Within ML-r2SCAN, rhombohedral BaSi(PO4)2 [R-3m] (temp. 300 K) is found to have an isotopically pure lattice thermal conductivity of 6 W/m·K.
Within ML-r2SCAN, the (0001) surface of IrCu2C2 [P-3m1] is found to have a surface formation energy of 1.0 J/m^2.
Within ML-HSE06 with spin–orbit coupling, the InAs1−xPx (x = 0.4375)–GaxAl1−xAs (x = 0.4375) heterointerface, (001) orientation, at the in-plane lattice constant of InP (remark: this method failed a lab check) is found to have a valence band discontinuity ΔE_v (positive if higher in InAs0.5625P0.4375) of 0.0 eV.
a film of Pr0.7In0.3O1.5 on GaN was studied in ML-r2SCAN with hybrid band edges (remark: a learned potential made the glass; this method failed a lab check; 4f levels left out), where its conduction band discontinuity ΔE_c (positive if higher in Pr0.7In0.3O1.5) equals 0.3 eV.